Machine-learning estimates, not calculations

| Formula | Functional | Remark | Work of separation [J/m²] |
|---|---|---|---|
| film of Nb(100) on K2HgO2(001) | surrogate r²SCAN+rVV10 | this method failed a lab check: work of separation | 3.04 |
| film of ZrGe(001) on Ir2Si(001) | surrogate r²SCAN+rVV10 | - | 3.32 |
| film of Pt(111) on GaSb(111)A | surrogate r²SCAN+rVV10 | this method failed a lab check: work of separation | 2.6 |
| film of MnTe(10-10) on Ag3PSe4(010) | surrogate r²SCAN+rVV10 | - | 0.49 |
| Cmc21 K2S3(010) on P21/m TiS3(001) | surrogate r²SCAN+rVV10 | - | 0.43 |
| I4/mmm VNi3(001) on R-3m RbDyS2(0001) | surrogate r²SCAN+rVV10 | this method failed a lab check: work of separation | 0.42 |
| film of CoSi(100) on WP2(010) | surrogate r²SCAN+rVV10 | - | 2.01 |
| Fm-3m Ag(111) on Pbam Y4C5(110) | surrogate r²SCAN+rVV10 | - | 1.71 |
| film of SrSi6N8(010) on cubic C(100) | surrogate r²SCAN+rVV10 | - | 3.52 |
| film of NiSi(001) on Pd7Se4(100) | surrogate r²SCAN+rVV10 | - | 2.87 |
| Pd(111) on NbO(110) (niobium monoxide structure) | surrogate r²SCAN+rVV10 | this method has passed no lab check, and failed one on pairs that react | 3.6 |
| Fm-3m Ni(110) on Fm-3m Rb2SnCl6(110) | surrogate r²SCAN+rVV10 | this method failed a lab check: work of separation | 1.31 |
| film of Ni3Se2(01-12) on LaPb3(100) | surrogate r²SCAN+rVV10 | - | 1.11 |
| film of Nb3B2(111) on LaCu2(10-11) | surrogate r²SCAN+rVV10 | - | 3.09 |
| film of body-centered cubic W(100) on ZnAl2Se4(001) | surrogate r²SCAN+rVV10 | this method failed a lab check: work of separation | 2.4 |
| K(110) on PbO(001) (litharge structure) | surrogate r²SCAN+rVV10 | this method failed a lab check: a work of adhesion's change between two substrates | 0.32 |